an ML model of a dielectric-dependent hybrid + SOC gives LaGaxSc1−xO3 (x = 0.75)/SrSnO3 on a (001) NdScO3 substrate (remark: this method failed a lab check) a VBM of LaGa0.75Sc0.25O3 relative to SrSnO3 of 0.67 eV.